Neural-network predictions for known or invented materials (not first-principles results).

Y₄TeSe₅ (P4/n, tetragonal) was studied in ML-r2SCAN+rVV10, where its bulk modulus B0 equals 55 GPa.
Within ML-r²SCAN, a-Si₀.₉₂Sc₀.₀₈O₁.₇₉N₀.₁₁ (remark: a learned potential made the glass) is found to have a formation energy of -2.8 eV per atom.